{"formula": "Li₃SrCuS₃", "sg": "R3m, no. 160", "xc": "ML-r2SCAN meta-GGA", "effective mass (holes) [m_0]": 1.2}